Estimates for ideal, clean interfaces

formula	method	remark	result
P63/mmc Er(0001) on F-43m InSb(111)A	ML-r2SCAN+rVV10	this method failed a lab check: work of separation	work of separation (WoS) 2.21 J/m²
ε-Cu15Si4(110) on hexagonal Ru(10-11)	ML-r2SCAN+rVV10	-	work of separation (WoS) 4.62 J/m²
Cm ScAl3N4(010) [wurtzite (11-20)] on Pcca BiGaO3(010)	ML-r2SCAN+rVV10	-	work of separation (WoS) 1.2 J/m²
Fd-3m YIr2(111) on R-3m Bi(01-12)	ML-r2SCAN+rVV10	-	work of separation (WoS) 2.44 J/m²
Pm-3m VTc(111) on P4/nmm ZrSiSe(001)	ML-r2SCAN+rVV10	-	work of separation (WoS) 2.05 J/m²
hexagonal WC(10-10) on tetragonal Pd4S(110)	ML-r2SCAN+rVV10	-	work of separation (WoS) 3.58 J/m²
cubic RuAl(100) on tetragonal Sr3Ti2O7(001)	ML-r2SCAN+rVV10	this method failed a lab check: work of separation	work of separation (WoS) 1.57 J/m²
hexagonal Sr(10-10) on NaCl-type LiI(100)	ML-r2SCAN+rVV10	this method failed a lab check: work of separation	work of separation (WoS) 0.35 J/m²
Pd(111) on Al-ended Ta2AlC(0001) (211 MAX structure)	ML-r2SCAN+rVV10	this method has passed no lab check, and failed one on pairs that react	interfacial cleavage energy 4.9 J/m²
TiO2(101) [P42/mnm] on MoSi2-type OsAl2(110)	ML-r2SCAN+rVV10	-	work of separation (WoS) 1.71 J/m²
orthorhombic Zr2Se(100) on monoclinic Hf2Te(001)	ML-r2SCAN+rVV10	-	work of separation (WoS) 1.24 J/m²
I41md NbAs(001) on P-62m TaN(10-10)	ML-r2SCAN+rVV10	-	work of separation (WoS) 4.19 J/m²
I41/amd BaCu2O2(100) on R-3 La4Ti3O12(0001)	ML-r2SCAN+rVV10	-	work of separation (WoS) 1.33 J/m²